Si4BAsP5 (space group P21)
functional: ML-r²SCAN
ε<sub>∞</sub>: 10.4